These calculated values have been blurred a little, so none is exact.

Estimated valence band lineup (Bi$_2$Te$_2$Se measured from ZrNI) for a ZrNI/Bi$_2$Te$_2$Se heterobilayer (remark: this method failed a lab check: barrier for holes) (approximate r2SCAN+rVV10 with HSE06 band edges): -0.42 eV.
Evaluating the valence band lineup (SnSe$_2$ measured from GaS) for GaS on SnSe2 (remark: this method failed a lab check: barrier for holes) with approximate r2SCAN+rVV10 with HSE06 band edges gives about 1.1 eV.
Note on a MgBr$_2$/MoSi$_2$N$_4$ heterobilayer (remark: this method failed a lab check: barrier for holes): valence band lineup (MoSi$_2$N$_4$ measured from MgBr$_2$) with approximate r2SCAN+rVV10 with HSE06 band edges is about 2.2 eV.
For the valence band lineup (MoS$_2$ measured from MoSTe) of a MoSTe/MoS$_2$ heterobilayer (remark: this method failed a lab check: barrier for holes), approximate r2SCAN+rVV10 with HSE06 band edges yields -1.55 eV.
The approximate r2SCAN+rVV10 with HSE06 band edges valence band lineup (WS$_2$ measured from Bi$_2$Se$_3$) for Bi2Se3 on WS2 (remark: this method failed a lab check: barrier for holes) is 0.72 eV.
The approximate r2SCAN+rVV10 with HSE06 band edges number for the valence band lineup (MoSi$_2$N$_4$ measured from MgCl$_2$) of a MgCl$_2$/MoSi$_2$N$_4$ heterobilayer (remark: this method failed a lab check: barrier for holes) is about 3.32 eV.
At the approximate r2SCAN+rVV10 with HSE06 band edges level, the valence band lineup (MoSTe measured from MgBr$_2$) for a MgBr$_2$/MoSTe heterobilayer (remark: this method failed a lab check: barrier for holes) is about 3.09 eV.
If approximate r2SCAN+rVV10 with HSE06 band edges is used for PbO on ZnPS3 (remark: this method failed a lab check: barrier for holes), the resulting valence band lineup (ZnPS$_3$ measured from PbO) is -1.66 eV.
Result for a Cu$_2$WS$_4$/phosphorene heterobilayer (remark: this method failed a lab check: barrier for holes), approximate r2SCAN+rVV10 with HSE06 band edges level, valence band lineup (phosphorene measured from Cu$_2$WS$_4$): 1.11 eV.
Approximate r2SCAN+rVV10 with HSE06 band edges valence band lineup (SnS measured from antimonene) for an antimonene/SnS heterobilayer (remark: this method failed a lab check: barrier for holes): -0.04 eV.
With the approximate r2SCAN+rVV10 with HSE06 band edges functional, the valence band lineup (GaSe measured from SnSe) for a SnSe/GaSe heterobilayer (remark: this method failed a lab check: barrier for holes) works out to -1.6 eV.
Based on approximate r2SCAN+rVV10 with HSE06 band edges, the valence band lineup (SnS$_2$ measured from Sb$_2$Te$_3$) for a Sb$_2$Te$_3$/SnS$_2$ heterobilayer (remark: unreliable, as it has next to no gap; this method failed a lab check: barrier for holes) is estimated at about -2.26 eV.
For ZrSeS on MoSe2 (remark: this method failed a lab check: barrier for holes), the valence band lineup (MoSe$_2$ measured from ZrSeS) expected from approximate r2SCAN+rVV10 with HSE06 band edges is 0.60 eV.
In approximate r2SCAN+rVV10 with HSE06 band edges, the valence band lineup (WTeS measured from PtSe$_2$) associated with a PtSe$_2$/WTeS heterobilayer (remark: this method failed a lab check: barrier for holes) is about -0.12 eV.
For PbO on BiITe (remark: this method failed a lab check: barrier for holes), the valence band lineup (BiITe measured from PbO) at the approximate r2SCAN+rVV10 with HSE06 band edges level of theory is about -0.2 eV.
Density functional theory with approximate r2SCAN+rVV10 with HSE06 band edges puts the valence band lineup (Sb$_2$Te$_3$ measured from GaS) for a GaS/Sb$_2$Te$_3$ heterobilayer (remark: this method failed a lab check: barrier for holes) at 1.68 eV.
Going by approximate r2SCAN+rVV10 with HSE06 band edges, the valence band lineup (WSi$_2$N$_4$ measured from BiOBr) for a BiOBr/WSi$_2$N$_4$ heterobilayer (remark: this method failed a lab check: barrier for holes) should be about 2.6 eV.
